CsCeBeSe4 in P21/m
functional: ML-r²SCAN+rVV10
predicted band gap: 0.00 eV

rubidium hafnium telluride (Rb₄Hf₁₁Te₂₄) in P3̄1m, No. 162, point defect Teᵢ
functional: ML-r²SCAN+rVV10 with HSE06 band edges
remark: further charges may be stable
transition level above valence band (+1/0): 0.19 eV

strontium rhodium silver sulfide (SrRhAgS₃) in C2/m, No. 12
functional: ML-HSE06
predicted band gap: 0.98 eV

In₀.₃₇₅Ga₀.₆₂₅As₀.₈₇₅P₀.₁₂₅–In₀.₁₂₅Ga₀.₈₇₅As₀.₆₈₇₅Sb₀.₃₁₂₅ heterointerface, coherently strained to (001)-oriented GaP
functional: ML-HSE06 + SOC
remark: this method failed a lab check
electron barrier from the first layer into the second: 0.10 eV